Au4 Lu1 (I4/m) by ML-r2SCAN → Poisson ratio 0.375
interface between Ag(001) and SrMoO4(001) (scheelite type) by ML-r2SCAN+rVV10 (remark: this method failed a lab check) → contact angle 126 degrees
SiF4 (silicon tetrafluoride) (I4/mmm) by ML-optB86b-vdW → volume 13.0 Å³/atom
Mg4NiLa10 (P6/mmm) by ML-r2SCAN → bulk over shear modulus 2.08